Task: estimate the ML-r2SCAN with HSE06's shift result for Ta2O5-B2O3-SiO2 glass (23 mol% B2O3 and 23 mol% SiO2, balance Ta2O5) (remark: a learned potential made the glass; this method failed a lab check).
Answer: predicted Tauc gap 4.88 eV

Q: What does ML-r2SCAN with HSE06's shift give for Hf0.59Y0.41O0.72N0.72 glass (remark: a learned potential made the glass; this method failed a lab check)?
A: The predicted Tauc gap is 3.23 eV.

Task: estimate the ML-r2SCAN with HSE06's shift result for ZnO-GeO2-HfO2 glass (45 mol% GeO2 and 10 mol% HfO2, balance ZnO) (remark: a learned potential made the glass; this method failed a lab check).
Answer: predicted Tauc gap 3.69 eV

Q: What does ML-r2SCAN with HSE06's shift give for TiO2-Ta2O5-SiO2-HfO2 glass (22 mol% Ta2O5, 13.4 mol% SiO2 and 12.2 mol% HfO2, balance TiO2) (remark: a learned potential made the glass; this method failed a lab check)?
A: The predicted Tauc gap is 4.31 eV.